# Approximate values from a learned model (not first-principles results)

melt-quenched amorphous 37La₂O₃–38.4MgO–24.7HfO₂ (mol%) / ML-r2SCAN with HSE06's shift (remark: a learned potential made the glass; this method failed a lab check) / estimated optical band gap E_g from the Tauc plot: 5.23 eV
melt-quenched amorphous Nb₃₁As₁₂Se₄₁Te₁₆ / ML-r2SCAN with HSE06's shift (remark: a learned potential made the glass; this method failed a lab check) / estimated optical band gap E_g from the Tauc plot: 1.53 eV
melt-quenched amorphous Ga₁₉Se₁₈S₄₅Te₁₈ / ML-r2SCAN with HSE06's shift (remark: a learned potential made the glass; this method failed a lab check) / estimated optical band gap E_g from the Tauc plot: 0.97 eV
amorphous Ga36Sb12Se52 / ML-r2SCAN with HSE06's shift (remark: a learned potential made the glass; this method failed a lab check) / estimated optical band gap E_g from the Tauc plot: 1.35 eV